Surrogate-model predictions

According to ML-DFT-r2SCAN, Cr diffusing interstitially in diamond-cubic C (q=+1) has a migration barrier of 2.05 eV.
According to ML-DFT-HSE06, the complex formed by a substitutional La impurity at the Si site and a substitutional Ca impurity at the Si site in sinoite (Si2N2O) has a pair binding energy (positive if bound) for (Ca_Si-La_Si)′′ from Ca_Si′ + La_Si′ of 0.29 eV.
At the ML-DFT-HSE06 level, the complex formed by Ni in an interstitial position and a substitutional As impurity at the Si site in 4H-SiC shows a pair binding energy (positive if bound) for (As_Si-Ni_i)•• from As_Si• + Ni_i• of -0.53 eV.
At the ML-estimated DFT-HSE06 level, the complex formed by C in an interstitial position and a substitutional As impurity at the Hf site in monoclinic HfO2 (No. 14) (remark: shallow levels aren't counted) shows a (+3/+1) charge transition level below the CBM of 2.82 eV.
At the estimated DFT-HSE06 level, the complex formed by a substitutional Hf impurity at the Al site and a substitutional Ba impurity at the Al site in theta-Al2O3 shows a pair binding energy (positive if bound) for neutral pair from neutral constituents of 4.79 eV.
According to estimated DFT-HSE06, the complex formed by a substitutional P impurity at the Al site and a substitutional Na impurity at the Al site in zinc-blende AlAs (No. 216) has a pair binding energy (positive if bound) for neutral pair from neutral constituents of 2.87 eV.
According to estimated DFT-HSE06, the complex formed by N in an interstitial position and a substitutional Zn impurity at the In site in ZB InP has a pair binding energy (positive if bound) for neutral pair from neutral constituents of 1.33 eV.
According to surrogate DFT-HSE06, the complex formed by Cu in an interstitial position and a substitutional O impurity at the N site in h-BN has a pair binding energy (positive if bound) for (O_N-Cu_i)•• from O_N• + Cu_i• of -1.96 eV.